# Properties predicted by machine learning for real and hypothetical materials (not first-principles results)

Compound, Symmetry, System, Method, Remark, Result
amorphous Si₀.₅₇Mg₀.₃₂Y₀.₁₁O₀.₈₈N₀.₅, -, -, an ML model of a learned potential, -, density 3.1 g/cc
Sc₄Pd₃Ga, "R3̄m, #166", -, ML-r2SCAN, -, free-carrier plasma frequency 4.7 eV
K₂ZnSnSe₄, "I4̄, #82", "Zn antisite on the K site, growth conditions giving the lowest defect formation energy", ML-r2SCAN with HSE06 band edges, further charges may be stable, E_form (EF at midgap) 1.3 eV
Ga(SeH)Se, Cc, -, ML-HSE06, without LO-TO splitting, highest-frequency Γ mode without LO–TO splitting 1978 cm^-1